According to ML-DFT-r2SCAN, a Ni$_3$Sn$_2$SbO$_9$(010) slab in Cmc2$_1$ has a surface energy of 0.8 J/m2.
According to ML-DFT-r2SCAN, a Mg$_9$BeSn$_3$Au$_3$(100) slab in Pm-3m has a surface energy of 0.7 J/m2.
According to ML-r2SCAN+rVV10, a two-layer InSBr slab (remark: this method failed a lab check) has a work of separation of 0.20 J/m².
According to ML-PBE0, ZnCaDy$_4$O$_8$ in Pmc2$_1$ has a static permittivity of 19.
At the ML-DFT-r2SCAN level, Ca$_8$LaZnSi$_3$B$_2$ in Immm shows a shear modulus of 29 GPa.
According to ML-r2SCAN with HSE06 band edges, Cr3Si on ZnO(0001) (remark: this method failed a lab check) has an electron barrier of -0.4 eV.
According to ML-r2SCAN+rVV10, a ZrPt$_3$(10-12) slab in P6$_3$/mmc has a work function of 4.8 eV.
According to ML-DFT-r2SCAN, Ti$_8$VB$_{18}$ in Fmm2 has an energy of formation of -1.0 eV/atom.
According to ML-DFT-r2SCAN, Cs$_2$Mg$_3$GeP$_4$ in Cc has a bulk modulus of 35 GPa.
According to ML-DFT-r2SCAN, an Y$_2$TiN$_2$(100) slab in P1 has a surface energy of 1.4 J/m2.
At the ML-DFT-r2SCAN level, Zn2AuSbO6 in Cccm (at 300 K) shows an isotopically pure lattice thermal conductivity of 5 W/(m K).
At the ML-r2SCAN+rVV10 level, LiSrB3S6 in Cc shows a mean electron mass of 2.7 m_e.
According to ML-DFT-HSE06, SnCl$_2$F$_2$ in P-1 has a predicted band gap of 4.2 eV.
According to ML-DFT-r2SCAN, C vacancy in SiC in F-43m (remark: further charges may be stable) has a transition level above valence band (+1/0) of 1.8 eV.
At the ML-RPBE level, the (001) surface of TiIr in I-4 shows an adsorption energy of H by RPBE of -0.5 eV.
At the ML-DFT-r2SCAN level, SrBiCuOSe$_2$ in P2$_1$/m shows a shear modulus of 26 GPa.
According to ML-DFT-r2SCAN, AcHS in P6$_3$/mmc (remark: without LO-TO splitting) has a top optical phonon of 1059 cm-1.
At the ML-r2SCAN+rVV10 level, a Fe$_3$Si(111)/HgCdTe$_2$(001) [zincblende (100)] stack (remark: this method failed a lab check) shows a work of separation of 2.0 J/m².
According to ML-r2SCAN with HSE06 band edges, As on S's site in AgCuCdSiS4 in I-4 (remark: further charges may be stable) has a transition level above valence band (0/-1) of 1.2 eV.
According to ML-r2SCAN with HSE06 band edges, O on P's site in Sr3Al2P4 in C2/c (remark: further charges may be stable) has a transition level above valence band (0/-1) of 1.8 eV.
At the ML-DFT-r2SCAN level, Cr$_{24}$Te$_8$SeN$_7$ in I4/mcm shows a phonon-limited resistivity at 300 K of 117 μΩ cm.
At the ML-r2SCAN+rVV10 level, a-Si$_{0.58}$Ca$_{0.3}$K$_{0.12}$O$_{1.52}$ (remark: a learned potential made the glass) shows a Young's modulus of 59 GPa.
At the ML-r2SCAN+rVV10 level, a Sr$_6$Zr$_5$Co$_4$Ir$_3$Pb$_3$(0001) slab in P3 shows a work function of 2.6 eV.
According to ML-r2SCAN+rVV10 with HSE06 band edges, Fm-3m Co2MnSi(111) on P-3m1 Ge2As2Te5(0001) (remark: this method failed a lab check) has an electron barrier of 0.0 eV.